A fitted model's guesses (not calculations):

We ran ML-r²SCAN on a neutral O vacancy in Cs4Rb4NpRhO10 (space group I4) (O-rich) and found that its energy of formation is 1.08 eV.
When LiBa4Ge2ON5 (space group No. 2) is calculated with ML-r²SCAN, the formation enthalpy is -0.99 eV atom⁻¹.
We ran ML-HSE06 on In on Al's site in Y3Al3Cu2As4S4 (space group P-4m2) (remark: further charges may be stable) and found that its ε(0/-1) − Ev is 1.46 eV.
When LaGe deposited on GaP(100) is calculated with ML-r2SCAN with HSE06 band edges (remark: this method failed a lab check), the n-SBH is 0.92 eV.
We ran ML-r2SCAN+rVV10 on monolayer PbI2 on NiTe2 and found that its unrelaxed work of adhesion is 0.20 J m-2.
We ran ML-GW (G₀W₀@r2SCAN) on Cu16SnSi7Se16S8 (space group Pm) and found that its predicted energy band gap is 0.96 eV.
We ran ML-HSE06 on Ho2MgB4O10 (space group P21/c) and found that its electronic contribution to the dielectric constant is 3.23.
We ran ML-r²SCAN on the (01-1) surface of SrAl4Re2Se8 (space group P-1) and found that its γ_surf is 0.42 J m-2.
We ran ML-HSE06 on SiOS (space group Cm) and found that its static k value is 4.28.
We ran ML-HSE06 on a tellurium interstitial (Te_i) in CaAl2Te4 (space group No. 125) (remark: further charges may be stable) and found that its ε(0/-1) − Ev is 1.81 eV.
We ran ML-r2SCAN+rVV10 on S and Zn on each other's sites in Zn2SSe (space group I-42d) (charge: 0) and found that its formation energy of a close antisite pair is 6.74 eV.
We ran an ML model of a learned potential on amorphous Al58As42 oxide and found that its specific mass is 3.30 g/cm^3.